Surrogate-model predictions

1. alpha-quartz silica (P3$_2$21, trigonal), F-Na pair (F$_{O}$–Na$_{Si}$): estimated HSE06 hybrid DFT binding energy E$_b$ (> 0 is attractive) for F$_{O}^{1+}$ + Na$_{Si}^{2-}$ ⇌ (F$_{O}$–Na$_{Si}$)$^{1-}$ 4.42 eV